Predictions of a model fitted to DFT for possibly hypothetical materials (not first-principles results).

Q: What does ML-r2SCAN give for the a-Al₂O₃/Ca₃Ir interface, interfacial oxygen 7 nm⁻² (remark: a learned potential made the glass; this method failed a lab check)?
A: The effective work function is 3.3 eV.